Estimates for ideal, clean interfaces

crystal; theory; remark; work of separation [J/m²]
film of rock-salt LaBi(100) on cubic PbSe(100); ML-predicted r2SCAN+rVV10; this method failed a lab check: work of separation; 0.75